ML-r2SCAN gives Gd2SiAl2O8 (#60) a phonon contribution to the Helmholtz free energy (T = 600 K) of -16 meV/atom.

ML-r2SCAN gives ZnLiBO3 (#9) an effective mass of the electron polaron of 0.7 mₑ.